Co₂KGe₂ in No. 139 was studied in ML-DFT-r2SCAN, where its lowest Drude plasma frequency equals 1.8 eV.